Rough figures, taken from calculations and perturbed at random.

If approximate HSE06+SOC is used for the In0.1875Ga0.8125As0.5P0.5/AlGaAs (Al fraction 0.0625) heterojunction, coherently strained to (001)-oriented GaAs, the resulting conduction-band offset (Al0.0625Ga0.9375As minus In0.1875Ga0.8125As0.5P0.5) is about 0.0 eV.
Estimated activation energy of diffusion for diffusion of Ti-site Zr via Ti vacancies in hcp Ti (approximate r2SCAN): about 2.89 eV.
The short answer is that the approximate r2SCAN+rVV10 work of separation W_sep for P6_3mc MoN(10-10) with a Fm-3m Ag(100) overlayer is 2.18 J/m2.
The approximate HSE06+SOC ΔSBH for electrons for a substitutional aluminum impurity at the amorphous-Ti0.50Si0.50-on-Si contact (sample 9, atomic plane 2, Si site 4, first shell of 2 Ti and 4 Si) is about 0.2 eV.
Approximate r2SCAN highest TS energy among impurity hops for diffusion of Te-site As via Te vacancies in ZnTe (+1 charge state): 2.2 eV.
Here the valence-band offset (Ca3V2O8 minus K2HgO2) for a C2/m Ca3V2O8(100)/I4/mmm K2HgO2(110) heterostructure is given by approximate r2SCAN+rVV10 with HSE06 band edges as -2.03 eV.
The Eb (La_Zr¹⁻ + N_O¹⁻ ⇌ (La_Zr–N_O)²⁻, positive = bound) for a La–N defect pair (LaZr–NO) in ZrSiO4 (I4_1/amd), according to approximate HSE06, is -0.36 eV.
The value we adopt for the approximate r2SCAN+rVV10 with HSE06 band edges ΦBp of P6_3/mmc WSe2(0001) contacted by Pm-3n V3Si(111) (remark: this method failed a lab check: a barrier's change between two metals on one substrate) is about 0.4 eV.
